KNaLaNbO5 [P4/nmm, #129], Pm-on-Na substitution by ML-DD-RSH-CAM (remark: further charges may be stable; 4f levels left out) => (1+/0) donor level above the valence band 6.12 eV
Sr2ZnPdO5 [Cmc21, #36], Al-on-O substitution by ML-r2SCAN with HSE06 band edges (remark: further charges may be stable) => (1+/0) donor level above the valence band 1.21 eV
CaCd3S4 [Pmn21, #31], Cd interstitial by ML-r2SCAN+rVV10 with HSE06 band edges (remark: further charges may be stable) => (1+/0) donor level above the valence band 2.31 eV
In8Te3Se8O [I41md, #109], Se antisite on the In site by ML-r2SCAN+rVV10 with HSE06 band edges (remark: further charges may be stable) => (1+/0) donor level above the valence band 0.63 eV
Sc2GeTe4 [C2/m], F on Te's site by ML-HSE06 (remark: further charges may be stable) => (1+/0) donor level above the valence band 0.81 eV
ZnSnSbAs [Cc, #9], N-on-As substitution by ML-r2SCAN+rVV10 with HSE06 band edges (remark: further charges may be stable) => (1+/0) donor level above the valence band 0.01 eV
MgCdZnO3 [P3m1, #156], O vacancy by ML-HSE06 (remark: further charges may be stable) => (1+/0) donor level above the valence band 1.66 eV
scandium(III) nitride [Fm-3m, #225], interstitial H by ML-r2SCAN with HSE06 band edges (remark: further charges may be stable) => (1+/0) donor level above the valence band 0.90 eV
antifluorite dipotassium telluride, I-on-Te substitution by ML-DD-RSH-CAM (remark: further charges may be stable) => (1+/0) donor level above the valence band 3.88 eV
niobium(V) oxynitride [P21/c, #14], Fe-on-Nb substitution by ML-HSE06 (remark: further charges may be stable) => (1+/0) donor level above the valence band 0.17 eV
CaCd2Te3 [Imm2, #44], Te antisite on the Cd site by ML-HSE06 (remark: further charges may be stable) => (1+/0) donor level above the valence band 0.60 eV
BiZn2SbO6 [R3, #146], Sb interstitial by ML-r2SCAN with HSE06 band edges (remark: further charges may be stable) => (1+/0) donor level above the valence band 2.93 eV
HgCd2O3 [R-3m, #166], N-on-O substitution by ML-HSE06 (remark: further charges may be stable) => (1+/0) donor level above the valence band 0.63 eV
CaMgGe [Pnma, #62], Al-on-Mg substitution by ML-HSE06 (remark: further charges may be stable) => (1+/0) donor level above the valence band 0.27 eV
ZrSnSe3 [Pnma], Co on Zr's site by ML-HSE06 (remark: further charges may be stable) => (1+/0) donor level above the valence band 0.01 eV
Tl2SnS3 [Cmcm, #63], Cr-on-Sn substitution by ML-r2SCAN+rVV10 with HSE06 band edges (remark: further charges may be stable) => (1+/0) donor level above the valence band 0.29 eV